Values estimated by a neural network for possibly hypothetical materials

1. Mo in Im-3m, dilute Ag solute: ML-r2SCAN heat of solution from its element 1.98 eV
2. Ta in Im$\bar{3}$m, #229, single antimony impurity atom: ML-r2SCAN heat of solution from its element -0.46 eV
3. Ti in P6$_3$/mmc, #194, single niobium impurity atom: ML-r2SCAN heat of solution from its element 0.39 eV
4. Rh in Fm$\bar{3}$m, #225, single niobium impurity atom: ML-r2SCAN heat of solution from its element -2.01 eV